compound  space group  case  method  remark  result
InP–AlAs1−xSbx (x = 0.6875) heterointerface, (001) orientation, at the in-plane lattice constant of InP  -  -  ML-HSE06 + spin-orbit coupling  this method failed a lab check  electron barrier from the first layer into the second 0.61 eV
AgAlSe2  P-4m2, No. 115  Al-on-Ag antisite defect (Al_Ag)  ML-hybrid DFT (HSE06)  further charges may be stable  transition level above valence band (0/-1) 2.02 eV
CF6Pd2Y2  I-42m, No. 121  -  ML-DFT (r2SCAN)  without LO-TO splitting  top optical phonon 1027 cm⁻¹
FeW2N3  Cmcm  (001) surface  ML-DFT (r2SCAN)  -  work function 4.63 eV
GaInK2O4(102)  I-4, No. 82  from the bulk band edges  ML-DFT (r2SCAN)  -  ionization potential 5.13 eV
melt-quenched amorphous Hf19.4Si10.5Ta3O67.2  -  -  ML-r²SCAN+rVV10  a learned potential made the glass  density 6.85 g/cm³
monolayer phosphorene on RhTe2  -  -  ML-r²SCAN+rVV10  -  unrelaxed work of separation 0.34 J/m²
melt-quenched amorphous Ta15.7Zr7.1Hf6.5Si1.5O69.3  -  -  ML-DFT (r2SCAN)  a learned potential made the glass  static dielectric constant 18.3
CCuIrSr2  P4/mmm, No. 123  -  ML-DFT (r2SCAN)  -  bulk modulus 71 GPa
CSi2ThW2(103)  P4/mmm, No. 123  -  ML-RPBE  -  adsorption energy of H by RPBE -0.59 eV
In0.5625Al0.4375As0.5625P0.4375–AlAs1−xPx (x = 0.4375) heterointerface, (001) orientation, at the in-plane lattice constant of InP  -  -  ML-HSE06 + spin-orbit coupling  this method failed a lab check  electron barrier from the first layer into the second -0.19 eV
AuNiPd2(001)  I4/mmm, No. 139  -  ML-DFT (r2SCAN)  -  work function 4.93 eV
Mo5Nb6O30Sb4  P21, No. 4  -  ML-r²SCAN+U  -  hole mass 9.1 m_e
melt-quenched amorphous Si24.4Y9.4Ti1O65.1  -  -  ML-DFT (r2SCAN)  a learned potential made the glass  predicted gap with tail states 3.91 eV
Bi2ErIO4(001)  P4/mmm, No. 123  from the bulk band edges  ML-DFT (r2SCAN)  4f levels left out  ionization potential 6.78 eV
Mn2NZn(110)  C2/m, No. 12  -  ML-DFT (r2SCAN)  -  surface energy 1.31 J/m²